Estimates from a network trained on simulations for real and hypothetical materials (not first-principles results)

Mg2PtIn2 (space group C2/m) by ML-r2SCAN meta-GGA → unscreened plasma frequency 6.03 eV
GdO16Pd2S4 (space group No. 139) by ML-r2SCAN meta-GGA → unscreened plasma frequency 0.95 eV
CuHf2Ir (space group No. 11) by ML-r2SCAN meta-GGA → unscreened plasma frequency 3.17 eV
Co2VTe2 (space group Pnma) by ML-r2SCAN meta-GGA → unscreened plasma frequency 1.96 eV
B3CMgReTi3 (space group No. 38) by ML-r2SCAN meta-GGA → unscreened plasma frequency 2.90 eV
Al5O6 (space group No. 193) by ML-r2SCAN meta-GGA → unscreened plasma frequency 3.26 eV
CNb8Sb8Sn7 (space group No. 216) by ML-r2SCAN meta-GGA → unscreened plasma frequency 1.49 eV
Ag2NiZn5 (space group No. 139) by ML-r2SCAN meta-GGA → unscreened plasma frequency 7.55 eV